an ML model of the study of a defect (r2SCAN, against HSE06's band edges) predicts that Ni_Ga in gallium arsenide (GaAs) in P63mc (remark: further charges may be stable) has an energy of formation of the defect with the Fermi energy at the gap centre, in the growth limit that favours it of 1.0 eV.